Estimated by a model fitted to DFT

surrogate HSE06 predicts that Ga substituting for Mo and an interstitial C atom on neighbouring sites in 2H-MoS2 (P63/mmc) (remark: shallow levels aren't counted) has a thermodynamic +1/-1 level above the valence band of 0.15 eV. estimated r2SCAN gives Mo(i) with charge +2 in ZnS (zinc-blende) a hopping barrier for long-range diffusion of 1.02 eV. surrogate HSE06 predicts that Mg(i)(+2) in SiC (F-43m) (3C) has a hopping barrier for long-range diffusion of 2.56 eV. estimated HSE06 predicts that Mg on La's site next to interstitial H in hexagonal La2O3 (P-3m1) has an equilibrium binding energy at mid-gap of 0.65 eV. ML-estimated HSE06 gives the 1NN complex of substitutional F on the Se site with Sr occupying one W site in 2H-WSe2 (P63/mmc) a pair binding energy at total charge +1 of 1.84 eV. ML-r2SCAN gives Fe on the Zn site paired with a Zn vacancy in the 0 charge state in ZnSe (F-43m) (zinc-blende) a hopping barrier for long-range diffusion of 1.46 eV. estimated HSE06 predicts that the 1NN complex of substitutional I on the O site with one Li atom in an interstitial position in α-quartz SiO2 (P3221) has a binding energy of the -1 complex of 1.36 eV. surrogate HSE06 predicts that a complex of Cu substituting for Ge and substitutional Sr on the Ge site at nearest-neighbour separation in hexagonal GeO2 has a binding energy (positive if they attract) (Cu_Ge(-1) + Sr_Ge(-1) → Cu_Ge–Sr_Ge(-2)) of 1.03 eV. estimated HSE06 gives a nearest-neighbor pair of a Cu_i interstitial and substitutional Ta on the Hf sublattice in baddeleyite-type HfO2 (remark: shallow levels aren't counted) a +3/+2 thermodynamic level (from VBM) of 2.09 eV. ML-estimated HSE06 gives La on Ga's site next to La on Ga's site in wurtzite GaN (P63mc) a binding energy of the neutral pair of -0.04 eV. surrogate HSE06 gives a complex of silver in place of one silicon atom and an extra, interstitial iron atom in Si-I a pair binding energy at total charge -1 of 1.15 eV. ML-HSE06 gives In occupying one B site adjacent to a single Ca atom replacing B in bulk hexagonal BN a charge-neutral pair binding energy of 0.96 eV. estimated HSE06 gives a complex of substitutional calcium on the zirconium sublattice and interstitial potassium in ZrSiO4 (I41/amd) a binding energy (positive if they attract) (Fermi level at mid-gap) of 1.1 eV. ML-estimated HSE06 gives the Fe interstitial immediately neighbouring the Ga_Zr substitutional defect in monoclinic ZrO2 (remark: shallow levels aren't counted) a ε(-2/-3) referenced to the valence band edge of 5.16 eV. ML-estimated HSE06 gives S on O's site next to Sn on In's site in bixbyite In2O3 (remark: shallow levels aren't counted) a +5/+3 ionization level above the VBM of 0.52 eV. surrogate r2SCAN gives the +1 state of interstitial Mn atoms in YOF (rhombohedral) a migration barrier of 1.82 eV. estimated HSE06 gives boron on the silicon site paired with tungsten at a silicon site in Si2N2O (Cmc21) a binding energy (positive if they attract) (between neutral defects) of 2.95 eV. ML-predicted HSE06 gives diffusing Co interstitials carrying total charge +2 in TiO2 (P42/mnm) (rutile) a hopping barrier for long-range diffusion of 0.99 eV. estimated HSE06 gives an extra, interstitial F atom paired with interstitial N in θ-Al2O3 (remark: shallow levels aren't counted) a -1/-2 charge-state transition energy above the VBM of 3.61 eV. ML-estimated HSE06 gives vacancy-mediated I_P (V_P partner) in the +3 charge state in InP (F-43m) (zinc-blende) a hopping barrier for long-range diffusion of 2.47 eV. ML-HSE06 predicts that the nearest-neighbour configuration of substitutional Ga on the Zr site and Ta occupying one Hf site in Hf0.5Zr0.5O2 in hafnia's polar orthorhombic form, with Hf and Zr in alternate (001) planes (remark: shallow levels aren't counted) has a transition level for -2/-4 relative to the VBM of 5.25 eV. estimated HSE06 predicts that the nearest-neighbour pair of the Na-on-Hf substitution and a single H interstitial in hafnon (HfSiO4) (remark: shallow levels aren't counted) has a position of the 0/-2 level above the VBM of 1.29 eV. ML-estimated r2SCAN gives F-site N with an adjacent F vacancy in charge state -1 in orthorhombic YF3 a migration barrier of 0.86 eV. ML-estimated HSE06 gives a complex of Ti at a site normally held by Ga and a single In atom replacing Ga at nearest-neighbour separation in zinc-blende GaAs a binding energy of the complex formed via In_Ga(0) + Ti_Ga(0) → In_Ga–Ti_Ga(0) of 0.02 eV.